Machine-learning estimates, not calculations

[ML-estimated hybrid DFT (HSE06)] alpha-quartz silica, F_O–Naᵢ: binding energy Eb (isolated defects minus complex) for (F_O–Naᵢ)⁺² from F_O⁺¹ + Naᵢ⁺¹ = -1.07 eV
[ML-hybrid DFT (HSE06)] wurtzite AlN (P63mc), S on N's site next to W on Al's site: binding energy Eb (isolated defects minus complex) for (S_N–W_Al)⁺¹ from S_N⁺¹ + W_Al⁰ = 0.64 eV
[estimated hybrid DFT (HSE06)] polar orthorhombic hafnium oxide (Pca2₁), P_Hf–v_O: binding energy Eb (isolated defects minus complex) for EF at the CBM = 1.46 eV
[surrogate hybrid DFT (HSE06)] 4H-silicon carbide, Cl_C–N_C: binding energy Eb (isolated defects minus complex) for (Cl_C–N_C)⁻¹ from Cl_C⁻¹ + N_C⁺¹ + e⁻ = 0.82 eV
[ML-hybrid DFT (HSE06)] m-zirconia, Ge_Zr–Se_O: binding energy Eb (isolated defects minus complex) for (Ge_Zr–Se_O)⁻² from Ge_Zr⁻² + Se_O⁰ = 0.66 eV
[estimated hybrid DFT (HSE06)] α-alumina (R3̄c), Ge_Al–W_Al: binding energy Eb (isolated defects minus complex) for (Ge_Al–W_Al)⁺⁴ from Ge_Al⁺¹ + W_Al⁺³ = -1.42 eV
[surrogate hybrid DFT (HSE06)] h-BN (P63/mmc), Li on B's site next to interstitial vanadium (V, which isn't a vacancy): binding energy Eb (isolated defects minus complex) for (Li_B–vanadiumᵢ)⁻¹ from Li_B⁻² + vanadiumᵢ⁺¹ = 3.77 eV
[ML-estimated hybrid DFT (HSE06)] ZB indium phosphide, As_In–Y_In: binding energy Eb (isolated defects minus complex) for neutral pair from neutral constituents = 0.22 eV
[ML-hybrid DFT (HSE06)] HZO (Pc), Lu_Zr–v_Hf, an ordered alloy: binding energy Eb (isolated defects minus complex) for (Lu_Zr–v_Hf)⁺¹ from Lu_Zr⁺¹ + v_Hf⁰ = 1.18 eV
[ML-estimated hybrid DFT (HSE06)] wurtzite gallium nitride (P6₃mc), Y_Ga–Mnᵢ: binding energy Eb (isolated defects minus complex) for neutral pair from neutral constituents = 0.25 eV
[ML-hybrid DFT (HSE06)] IGZO (P2/m), O_Zn–Naᵢ, an ordered alloy: binding energy Eb (isolated defects minus complex) for (O_Zn–Naᵢ)⁺² from O_Zn⁺¹ + Naᵢ⁺¹ = 0.29 eV
[ML-predicted hybrid DFT (HSE06)] silicon-I, Ge_Si–Pt_Si: binding energy Eb (isolated defects minus complex) for neutral pair from neutral constituents = 0.1 eV